Estimates from a network trained on simulations for known or invented materials (not calculations)

Calculations on amorphous Zn-Si-W-O (cation ratio Zn:Si:W = 59:28:13) with ML-r2SCAN+rVV10 (remark: a learned potential made the glass) yield a per-atom formation energy of -2.18 eV per atom.
Calculations on amorphous Co35B28Ge25Ti12 oxide with ML-r2SCAN+rVV10 (remark: a learned potential made the glass) yield a Young's modulus of elasticity of 66 GPa.
Calculations on Ba12SiIr2SeS2 in No. 12 with ML-r2SCAN+rVV10 yield an estimated bandgap energy of 0.00 eV.
Calculations on CuTcO4 in C2/m with ML-r2SCAN meta-GGA yield an optical dielectric constant of 7.75.
Calculations on SrCu2Ga2O6 in No. 121 with ML-r2SCAN+U yield a bulk modulus of 92 GPa.
With ML-r2SCAN meta-GGA, we obtain for amorphous Se52Sc44Ti4 oxide (remark: a learned potential made the glass) a ΔE_form of -2.36 eV per atom.
Calculations on P-3m1 SrMg2As2(0001) on P63/mmc MoSe2(0001), fit 2 with ML-r2SCAN+rVV10 with HSE06 band edges yield a valence band offset (film relative to the substrate) of 0.92 eV.
Calculations on SrLa3Ir4O12 in P312 with ML-HSE06 hybrid DFT yield an estimated bandgap energy of 0.21 eV.
With ML-DFT (PBEsol), we obtain for Pd3Ni2Zr in No. 139 a shear modulus of 80 GPa.
Calculations on a (111)-oriented ZrIn3 surface in No. 221 with ML-r2SCAN meta-GGA yield an E_ads(H) from r2SCAN of -0.05 eV.
With ML-r2SCAN+rVV10, we obtain for Th3GeO4 in R-3m a mean κ_lat at 300 K with no phonon–isotope scattering (r2SCAN phonon BTE) of 7.5 W/m-K.
With ML-r2SCAN meta-GGA, we obtain for a neutral C vacancy in Tm2Ta2C3 in C2/m (C-rich) an E_f of 2.40 eV.
Calculations on amorphous La-Ti-O (cation ratio La:Ti = 73:27) with ML-r2SCAN with HSE06's shift (remark: a learned potential made the glass; this method failed a lab check) yield an estimated E_Tauc of 4.69 eV.
Calculations on metaarsenous acid (HAsO2) in No. 33 with ML-r2SCAN+rVV10 yield an effective hole mass of 1.98 m0.
Calculations on Ga4InSClO9 in No. 61 with ML-r2SCAN+rVV10 (remark: without LO-TO splitting) yield a highest Γ-point phonon frequency of 1078 cm^-1.
With ML-r2SCAN+rVV10, we obtain for amorphous Hf-Ga-O (cation ratio Hf:Ga = 68:32) (remark: a learned potential made the glass) a mass per unit volume of 8.29 g/cm³.
With ML-r2SCAN+rVV10, we obtain for GaInK2Te4 in No. 82 (temperature: 300) a mean κ_lat at 300 K with no phonon–isotope scattering (r2SCAN phonon BTE) of 0.46 W/m-K.
Calculations on Ni3Cu3O8 in No. 12 with ML-r2SCAN meta-GGA yield a formation energy of -0.89 eV per atom.
Calculations on Sr(111)/V-terminated V2AlC(0001) with ML-r2SCAN+rVV10 (remark: this method failed a lab check) yield a work of separation of 2.05 J/m².
Calculations on amorphous Si-Al-B-K-O (cation ratio Si:Al:B:K = 40:34:16:10) with ML-r2SCAN with HSE06's shift (remark: a learned potential made the glass; this method failed a lab check) yield an estimated E_Tauc of 6.65 eV.
Calculations on an orthorhombic Ag2GeS3(100)/cubic Si(110) junction, lattice match 3 with ML-r2SCAN+rVV10 with HSE06 band edges yield a valence band offset (film relative to the substrate) of -0.50 eV.
With an ML model of a dielectric-dependent hybrid + SOC, we obtain for the PbSnO3/KTaO3 heterojunction on Ba0.5Ca0.5ZrO3(001) (remark: this method failed a lab check) a conduction band offset (second layer relative to the first layer) of 0.14 eV.
With ML-r2SCAN+D4, we obtain for a (11-20)-oriented SnV4Nb18AsC5 surface in No. 187 an E_vac − E_F of 3.73 eV.
Calculations on Tl6Mn7Cl22 in No. 42 (at 300 K) with ML-r2SCAN+U+rVV10 yield an isotopically pure κ_ph of 0.42 W/m-K.